Approximate values from a learned model for known or invented materials (not calculations).

ML-r2SCAN with HSE06 band edges gives a native carbon interstitial in C18H30O2 in P-1 (defect formation energy minimized over growth conditions) (remark: further charges may be stable) a midgap formation energy of 2.86 eV.
ML-r2SCAN with HSE06 band edges predicts that germanium on the magnesium site in Na2MgGe5O12 in P2/c (defect formation energy minimized over growth conditions) (remark: further charges may be stable) has a midgap formation energy of -0.41 eV.
ML-r2SCAN+rVV10 with HSE06 band edges predicts that Te on Cd's site in RaCd3Te4 in Amm2 (in the growth that favours it most) (remark: further charges may be stable) has a midgap formation energy of 1.32 eV.
ML-r2SCAN+rVV10 with HSE06 band edges predicts that a substitutional magnesium impurity at the gallium site in Ag2InGaTe4 in I-4 (defect formation energy minimized over growth conditions) (remark: further charges may be stable) has a midgap formation energy of 0.21 eV.
ML-r2SCAN+rVV10 with HSE06 band edges gives a substitutional silicon impurity at the phosphorus site in Cs3BAsP in Cc (defect formation energy minimized over growth conditions) (remark: further charges may be stable) a midgap formation energy of 1.53 eV.
an ML model of the study of a defect (r2SCAN+rVV10, against HSE06's band edges) gives interstitial Be in Ge2As2Se5 in P-3m1 (remark: further charges may be stable) a defect formation enthalpy at mid-gap E_F under the growth conditions most favourable to the defect of 1.08 eV.
ML-r2SCAN with HSE06 band edges predicts that a substitutional nitrogen impurity at the sulfur site in ordered MgSe0.2S0.8 in I4/mmm (defect formation energy minimized over growth conditions) (remark: further charges may be stable) has a midgap formation energy of 1.09 eV.
ML-r2SCAN with HSE06 band edges gives the fluorine vacancy in yttrium sulfofluoride in P4/nmm (defect formation energy minimized over growth conditions) (remark: further charges may be stable) a midgap formation energy of -0.44 eV.
ML-r2SCAN with HSE06 band edges gives interstitial Li in Li8Mg3CdF16 in Fd-3m (in the growth that favours it most) (remark: further charges may be stable) a midgap formation energy of -0.46 eV.
ML-r2SCAN with HSE06 band edges predicts that a substitutional cobalt impurity at the magnesium site in Mg2GaPN4 in Pmn21 (defect formation energy minimized over growth conditions) (remark: further charges may be stable) has a midgap formation energy of 1.40 eV.
ML-r2SCAN+rVV10 with HSE06 band edges predicts that Be on Al's site in AgMg2AlTe4 in I-42m (in the growth that favours it most) (remark: further charges may be stable) has a midgap formation energy of 0.17 eV.
ML-r2SCAN+rVV10 with HSE06 band edges gives a substitutional arsenic impurity at the selenium site in barium diselenide in C2/c (defect formation energy minimized over growth conditions) (remark: further charges may be stable) a midgap formation energy of 1.69 eV.